Calculated results with some random noise added

Task: estimate the approximate HSE06 result for the +5 state of Ta on interstitial sites in ZrSiO4 [I41/amd] (zircon-type).
Answer: activation energy for migration (along [0 0 1]) 1.65 eV

Q: What does approximate r2SCAN give for Zn_Ti + V_Ti complex in C54 TiSi2?
A: The migration barrier (along [1 0 -1]) is 4.1 eV.

Q: What does approximate HSE06 give for vacancy-mediated S diffusion in HfO2 [P21/c] (monoclinic, on O's site, paired with a vacancy of O, charge +2)?
A: The migration barrier (within the (1 0 0) plane) is 2.55 eV.

Task: estimate the approximate HSE06 result for interstitial B atoms in charge state +3 in YOF (rhombohedral) (remark: In r2SCAN a form with the displaced host atom further from the guest, or the host further rearranged, lies up to 0.2 eV below the lowest compact form; In r2SCAN the search met a form with two or more host atoms on other elements' sites, 1.2 eV under the path's top).
Answer: migration enthalpy (within the (0 0 1) plane) 0.66 eV

Q: What does approximate r2SCAN give for the S interstitial in the -2 charge state in Al2O3 [C2/m] (θ-phase)?
A: The rate-limiting migration barrier (along [0 1 0]) is 1.53 eV.

Task: estimate the approximate r2SCAN result for vacancy-mediated Mo_Nb (V_Nb partner) in Nb [Im-3m] (bcc).
Answer: migration barrier (in all three dimensions) 1.45 eV

Task: estimate the approximate r2SCAN result for F migration by the interstitial mechanism in ZnS [F-43m] (zinc-blende, charge -1).
Answer: migration enthalpy (in all three dimensions) 1.02 eV

Q: What does approximate r2SCAN give for Pd migration by the interstitial mechanism in CaF2 [Fm-3m] (fluorite-type, charge +2, unpaired electrons: 2) (remark: r2SCAN's barrier changed by -0.37 eV from the smaller supercell to the larger, so it may not be converged in the cell's size)?
A: The migration energy (in all three dimensions) is 2.39 eV.

Q: What does approximate r2SCAN give for germanium hopping via vacancies in Ir [Fm-3m] (fcc, on Ir's site, paired with a vacancy of Ir)?
A: The kinetic barrier to long-range diffusion (in all three dimensions) is 2.42 eV.

Task: estimate the approximate HSE06 result for migration of interstitial Si in SnO2 [P42/mnm] (rutile, charge +4) (remark: In r2SCAN a form with the displaced host atom further from the guest, or the host further rearranged, lies up to 0.2 eV below the lowest compact form).
Answer: kinetic barrier to long-range diffusion (along [0 0 1]) 0.03 eV

Q: What does approximate r2SCAN give for Ag_int, q = +1 in zinc-blende GaAs?
A: The rate-limiting migration barrier (in all three dimensions) is 0.16 eV.

Q: What does approximate HSE06 give for the S interstitial carrying total charge 0 in GeO2 [P3121] (α-quartz)?
A: The migration barrier (along [0 0 1]) is 1.37 eV.